Estimated by a model fitted to DFT

ML-hybrid DFT (HSE06) predicts that the Ge<sub>Sn</sub>–Ga<sub>Sn</sub> complex in rutile SnO<sub>2</sub> (remark: shallow levels aren't counted) has a (0/1-) CTL below the CBM of 1.91 eV.
estimated hybrid DFT (HSE06) gives the Mg<sub>Zr</sub>–Be<sub>Hf</sub> complex in HfZrO<sub>4</sub> [No. 7] (alloy in an ordered configuration) (remark: shallow levels aren't counted) a (0/1-) CTL below the CBM of 4.1 eV.
surrogate hybrid DFT (HSE06) predicts that a pair made of vanadium in an interstitial position and a phosphorus dopant on a carbon site in 4H-SiC (remark: shallow levels aren't counted) has a (3+/2+) CTL below the CBM of 2.25 eV.